{"compound": "amorphous (SnO₂)₀.₆₇₁(Na₂O)₀.₁₃₅(WO₃)₀.₁₅₃(In₂O₃)₀.₀₄₁", "method": "ML-r2SCAN+rVV10", "remark": "a learned potential made the glass", "formation energy [eV per atom]": -1.89}
{"compound": "Ca30CoMnO32", "space_group": "P4/mmm", "method": "ML-r2SCAN+U", "hole effective mass [m_e]": 17.7}
{"compound": "Mo(110) on Li2O(110) (antifluorite structure)", "method": "ML-r2SCAN+rVV10 with HSE06 band edges", "n-SBH [eV]": 2.91}
{"compound": "Ta₃SeI₄Br₃", "space_group": "P3m1, No. 156", "method": "ML-r2SCAN+rVV10", "hole effective mass [m_e]": 7.6}
{"compound": "amorphous Ti₁₀P₄₃Se₄₇", "method": "ML-r2SCAN+rVV10", "remark": "a learned potential made the glass", "formation energy [eV per atom]": -0.23}
{"compound": "Ta(Cl) alloy at 550 K", "method": "ML-r2SCAN", "free energy change per solute atom on segregation from the bulk to grain boundaries [eV]": -1.94}
{"compound": "a-Ti₀.₉Ba₀.₁O₁.₉ gate dielectric on single-layer WS₂", "method": "ML-r2SCAN with hybrid band edges", "remark": "a learned potential made the glass; this method failed a lab check", "conduction band discontinuity (barrier for electrons) [eV]": 0.47}
{"compound": "VCrGe2", "space_group": "Pnma", "system": "(102) surface", "method": "ML-r2SCAN", "surface energy per unit area [J/m2]": 1.34}
{"compound": "InAlAs (In content 75%)/Al₀.₈₇₅Ga₀.₁₂₅As₀.₃₁₂₅Sb₀.₆₈₇₅ heterojunction grown on GaSb(001)", "method": "ML-HSE06 + spin-orbit coupling", "remark": "this method failed a lab check", "CBO (Al₀.₈₇₅Ga₀.₁₂₅As₀.₃₁₂₅Sb₀.₆₈₇₅ relative to In₀.₇₅Al₀.₂₅As) [eV]": 0.89}
{"compound": "gallium vanadium sulfide (GaVS₄)", "space_group": "P3₁21, No. 152", "system": "(011̄2)-oriented surface", "method": "ML-r2SCAN", "ionization potential [eV]": 6.54}
{"compound": "ordered CdTe₀.₅Se₀.₅", "space_group": "R3m, No. 160", "method": "ML-r2SCAN+rVV10", "rigidity modulus [GPa]": 13.3}
{"compound": "lithium chromium scandium sulfide (Li₂CrSc₂S₆)", "space_group": "C2/m, No. 12", "method": "ML-r2SCAN", "predicted Eg [eV]": 0.00}
{"compound": "PtTe contact to single-layer GaSe", "method": "ML-r2SCAN+rVV10 with HSE06 band edges", "remark": "this method failed a lab check", "n-SBH [eV]": 1.36}
{"compound": "amorphous Si63Ge23Zr14 oxide", "method": "ML-r2SCAN+rVV10", "remark": "a learned potential made the glass", "tensile modulus [GPa]": 61}
{"compound": "NaCl(001) with an Ir(111) overlayer", "method": "ML-r2SCAN+rVV10", "remark": "this method failed a lab check", "work of separation (WoS) [J/m2]": 0.47}
{"compound": "LiZrHNb₂O₈", "space_group": "P2/c, No. 13", "method": "ML-r2SCAN", "electron effective mass [m_e]": 4.4}
{"compound": "K2Na4Cd2O5", "space_group": "P42/mnm", "method": "ML-r2SCAN", "optical permittivity ε_opt": 3.37}
{"compound": "tetragonal Mo₅Si₃(100) covered by orthorhombic PtGe(101)", "method": "ML-r2SCAN+rVV10", "remark": "this method failed a lab check", "work of interfacial separation [J/m2]": 3.53}
{"compound": "lithium chromium oxide (LiCrO₄)", "space_group": "P2₁/c, No. 14", "method": "ML-r2SCAN", "K0 [GPa]": 29.9}
{"compound": "Mg2Cu on H-terminated diamond(111)", "method": "ML-r2SCAN", "interface energy [J/m2]": -0.12}
{"compound": "tetragonal Sr₄P₂O(101)/cubic C(111) heterojunction", "method": "ML-r2SCAN+rVV10 with HSE06 band edges", "VBO (Sr₄P₂O relative to C) [eV]": 0.82}
{"compound": "lithium copper telluride (Li₂Cu₃Te₄)", "space_group": "P4̄2m, No. 111", "method": "ML-r2SCAN", "K0 [GPa]": 39.0}
{"compound": "Ta-V compound TaV", "space_group": "Fd3̄m, No. 227", "system": "(110)-oriented surface", "method": "ML-BEEF-vdW, on RPBE's structures", "adsorption energy ΔE_H calculated with the BEEF-vdW functional [eV]": -0.91}
{"compound": "cerium scandium nitride (Ce₂Sc₃N₄)", "space_group": "R3̄m, No. 166", "method": "ML-r2SCAN", "predicted Eg [eV]": 0.00}
{"compound": "Hg(ClO₄)₂·6H₂O", "space_group": "P3̄m1, No. 164", "method": "ML-r2SCAN+rVV10", "electron effective mass [m_e]": 0.79}
{"compound": "ZnTi–a-ZrO₂ interface, with 2 interfacial O atoms per nm²", "method": "ML-r2SCAN", "remark": "a learned potential made the glass", "unrelaxed work of separation [J/m2]": 3.66}
{"compound": "amorphous (SiO₂)₀.₆₉₃(La₂O₃)₀.₂₅₅(Al₂O₃)₀.₀₅₂", "method": "ML-r2SCAN", "remark": "a learned potential made the glass", "predicted Eg including tail states [eV]": 4.54}
{"compound": "Zr₃La₄GeO₁₄", "space_group": "R3̄m, No. 166", "method": "ML-HSE06", "predicted Eg [eV]": 5.36}
{"compound": "InLiAs₂O₇", "space_group": "C2, No. 5", "method": "ML-r2SCAN", "predicted Eg [eV]": 3.59}
{"compound": "amorphous Ga₁₃Si₁₆Te₈S₆₃", "method": "ML-r2SCAN+D3", "remark": "a learned potential made the glass", "formation energy [eV per atom]": -0.47}
{"compound": "LaY₇Si₈Ni₁₆Ge₈", "space_group": "I4mm, No. 107", "method": "ML-r2SCAN", "ωp [eV]": 3.32}
{"compound": "potassium scandium sulfide (K₅ScS₄)", "space_group": "C2/m, No. 12", "method": "ML-r2SCAN+rVV10", "electron effective mass [m_e]": 0.54}